Y2La4S9 [P-3c1, trigonal]
functional: ML-r2SCAN shifted to the HSE06 gap + spin-orbit coupling
onset of direct absorption at 10 per μm: 3.61 eV

Cs3Rh2O4 [Cmcm, orthorhombic]
functional: ML-r2SCAN shifted to the HSE06 gap
onset of direct absorption at 10 per μm: 1.32 eV

Bi2MnGaO6 [P21/c]
functional: ML-r2SCAN+U shifted to the HSE06 gap
onset of direct absorption at 10 per μm: 3.27 eV

Ba5Ca3Mn5Ti3O24 [P1, triclinic]
functional: ML-r2SCAN+U shifted to the HSE06 gap
onset of direct absorption at 10 per μm: 3.22 eV

C13H19NbO5 [P2_1, monoclinic]
functional: ML-r2SCAN+rVV10 shifted to the HSE06 gap
onset of direct absorption at 10 per μm: 4.15 eV

Rb2NbSeS2 [C2/m, monoclinic]
functional: ML-r2SCAN+rVV10 shifted to the HSE06 gap
onset of direct absorption at 10 per μm: 2.81 eV

C18H15Cl2Br3O2 [P-1, triclinic]
functional: ML-r2SCAN+rVV10 shifted to the HSE06 gap
onset of direct absorption at 10 per μm: 4.38 eV

BaZnP2Se6 [Pc, monoclinic]
functional: ML-r2SCAN shifted to the HSE06 gap
onset of direct absorption at 10 per μm: 3.29 eV

Li2SBr6 [P-31m, trigonal]
functional: ML-r2SCAN shifted to the HSE06 gap + spin-orbit coupling
onset of direct absorption at 10 per μm: 2.50 eV

Cs2NiP2 [Cmcm, orthorhombic]
functional: ML-r2SCAN+rVV10 shifted to the HSE06 gap
onset of direct absorption at 10 per μm: 2.38 eV

KCrTeO6(NO3) [P2_1/c, monoclinic]
functional: ML-r2SCAN shifted to the HSE06 gap
onset of direct absorption at 10 per μm: 4.06 eV

HfBrCl3 [C2/m, monoclinic]
functional: ML-r2SCAN+rVV10 shifted to the HSE06 gap
onset of direct absorption at 10 per μm: 4.99 eV